Machine-learning estimates for known or invented materials

We ran ML-r²SCAN+U on a (100)-oriented BaMnP2O7 surface (P-1, triclinic) (from the bulk band edges) and found that its ionization energy is 5.74 eV.